{"formula": "Mo(110)/spinel-structured MgGa2O4(001) stack", "xc": "ML-r²SCAN+rVV10", "remark": "this method failed a lab check", "work of separation [J/m²]": 1.35}